All results below come from a machine-learned surrogate that estimates what the named method would give; none is a calculation or measurement. Some random noise has been added.

Applied to Hf at an interstitial site bound to the vacancy-dopant cluster C2V in Si (remark: all defects neutral), ML-estimated HSE06 gives the interstitial-to-cluster binding energy as 5.71 eV.
Turning to a cluster of one Ge and two As substituted next to a vacancy in silicon, the ML-estimated HSE06 vacancy-dopant cluster binding energy (amount by which the neutral cluster lies below all its isolated neutral parts) amounts to about 4.1 eV.
The ML-estimated HSE06 result for the neutral binding energy (referenced to the two isolated neutral defects, positive if pairing is favoured) of the Mn-on-Ge substitution in the first coordination shell of the Sn_Ge substitutional defect in germanium is 0.19 eV.
When the nearest-neighbour pair of La on a host lattice site and interstitial Zn in Ge (Fd-3m) (remark: all defects neutral) is treated with ML-estimated HSE06, the defect-pair binding energy is 2.11 eV.
Estimated binding energy (neutral pair relative to its separate neutral parts, positive if bound) for the first-neighbour pair formed by Nb on the Ge sublattice and the Li-on-Ge substitution in Ge (ML-estimated HSE06): 2.34 eV.
The binding energy (drop in energy from two distant neutral defects to one neutral pair) for a single Fe interstitial and substitutional Mo on neighbouring sites in Si (Fd-3m), according to ML-estimated HSE06, is about 2.0 eV.
In this work, the binding energy (energy released when two neutral defects form a neutral pair) for the F-on-Si substitution and an extra Zn atom between lattice sites side by side in silicon at the ML-estimated HSE06 level is 3.5 eV.
Within ML-estimated HSE06, the binding energy (neutral pair relative to its separate neutral parts, positive if bound) for In occupying one Si site next to Hf at an interstitial site in silicon comes to 1.9 eV.
System: the nearest-neighbour configuration of a single F atom replacing Si and substitutional Sr on the Ge site in SiGe; functional: ML-estimated HSE06; binding energy (cost of moving the two defects far apart, all species neutral): 3.83 eV.
For one F atom in an interstitial position and the La_Si substitutional defect on neighbouring sites in SiGe, ordered as zinc blende (the real alloy is random), the ML-estimated HSE06 pair binding energy (neutral charge states, negative if unbound) is about 1.4 eV.
Note that the ML-estimated HSE06 total binding energy (energy released on assembling the neutral cluster from isolated neutral defects) for a monovacancy with three Be and one Sn substituted in its first shell in germanium is 2.9 eV.
ML-estimated HSE06 total neutral-cluster binding energy for a vacancy whose nearest neighbours include one B and two Bi in Ge: 3.45 eV.
The entry for an extra B atom between lattice sites attached to the vacancy-centred CV cluster in Ge (Fd-3m) records the ML-estimated HSE06 sequential binding energy (energy with which the preformed neutral cluster holds one further neutral interstitial) as about 5.2 eV.
Next is the Hf_i defect and a single Mg atom replacing Si in adjacent positions in the SiGe, ordered as zinc blende (the real alloy is random) lattice, where ML-estimated HSE06 puts the neutral-pair binding energy (positive when the pair is more stable than its separate neutral parts) at 2.2 eV.
Next is substitutional Br on the Ge site and one C atom in place of a host Ge atom on neighbouring sites in SiGe, where ML-estimated HSE06 puts the defect binding energy (pair and separate parts all uncharged, positive means bound) at 0.6 eV.
Question: For P substituting for Si with Pd substituting for Si as its nearest neighbour in Si (Fd-3m), what is the pair dissociation energy (energy needed to split the neutral pair into isolated neutral defects) in ML-estimated HSE06? Answer: about 1.9 eV.
For Ge (Fd-3m) with Ca on a host lattice site sitting right next to substitutional Ni, we find the ML-estimated HSE06 defect binding energy (pair and separate parts all uncharged, positive means bound) to be 1.6 eV.
According to ML-estimated HSE06, the neutral-pair binding energy (positive when the pair is more stable than its separate neutral parts) for a pair of adjacent defects in germanium comprising a single Ru atom replacing Ge and Re substituting for Ge equals 1.14 eV.
